# Learned estimates of DFT results for known or invented materials

At the ML-DFT-r2SCAN level, ScCr6Ge6 (Pm) shows a cohesive energy (E_coh) of 3.85 eV atom⁻¹.
According to ML-DFT-r2SCAN, tetragonal Ac₃La₆Sn₃Cl₂O (P4/mmm, no. 123) has a cohesive energy (E_coh) of 4.78 eV atom⁻¹.